Estimates for ideal, clean interfaces

Pmmn CuTe(001) on P63/m Si3N4(10-10); estimated r2SCAN+rVV10 (remark: this method failed a lab check: work of separation); work of separation 0.47 J m-2
rhodium (111) on a C49-structured zirconium disilicide (001) substrate; estimated r2SCAN+rVV10 (remark: this method has passed no lab check, and failed one on pairs that react); work of separation 4.49 J m-2
orthorhombic titanium digermanide (001)/tetragonal iron palladium (001) interface; estimated r2SCAN+rVV10; work of separation 3.91 J m-2
orthorhombic copper germanide (001)/3C-Ag (110) interface; estimated r2SCAN+rVV10; work of separation 2.31 J m-2